# Surrogate-model predictions (not calculations)

InRuF6 (space group R-3, rhombohedral) / ML-r²SCAN / electron effective mass m* 22.0 m_0
I23 Bi12SiO20(110) on I-42m Cu2WS4(001), fit 2 / ML-r2SCAN+rVV10 with HSE06 band edges / E_v(Bi12SiO20) - E_v(Cu2WS4) 0.30 eV